Estimated by a model fitted to DFT

- RuO2 (101)/Sr (0001) interface: ML-predicted r2SCAN+rVV10 work of separation per unit area 2.88 J/m²
- Nb3Ge (110)/SrMnO3 (110) interface: ML-predicted r2SCAN+rVV10 (remark: this method failed a lab check: work of separation) work of separation per unit area 3.59 J/m²
- Hf2N2S (01-11)/BaMoO4 (101) interface: ML-predicted r2SCAN+rVV10 work of separation per unit area 0.82 J/m²
- tetragonal MoO2 (101)/Sc3InN (110) interface: ML-predicted r2SCAN+rVV10 work of separation per unit area 3.32 J/m²
- Fm-3m PtIn2(110) on I-42d CuInSe2(110): ML-predicted r2SCAN+rVV10 (remark: this method failed a lab check: work of separation) work of separation per unit area 0.96 J/m²
- Sn (110)/V3B4 (112) interface: ML-predicted r2SCAN+rVV10 work of separation per unit area 2.07 J/m²
- ZrRh3 (110)/CoSn (10-10) interface: ML-predicted r2SCAN+rVV10 work of separation per unit area 3.51 J/m²
- Pnnm Ti2Se(100) on P42/nmc Nb4O5(100): ML-predicted r2SCAN+rVV10 work of separation per unit area 3.78 J/m²
- P63/mmc Ti3Al(20-21) on P-6m2 MoC(11-20): ML-predicted r2SCAN+rVV10 work of separation per unit area 5.29 J/m²
- Pnma IrGe(001) on Cmcm BaPdS2(010): ML-predicted r2SCAN+rVV10 (remark: this method failed a lab check: work of separation) work of separation per unit area 1.37 J/m²
- Fm-3m Pt(110) on Pm-3m KTaO3(110): ML-predicted r2SCAN+rVV10 (remark: this method failed a lab check: work of separation) work of separation per unit area 1.52 J/m²
- Yb (111)/Ca3AsN (100) interface: ML-predicted r2SCAN+rVV10 (remark: this method failed a lab check: work of separation) work of separation per unit area 0.95 J/m²